Estimated by a model fitted to DFT

## m-HfO₂, fluorine-copper pair (Fᵢ–Cuᵢ)
ML-DFT-HSE06 results
binding energy Eb (EF at the CBM, positive if bound): 0.22 eV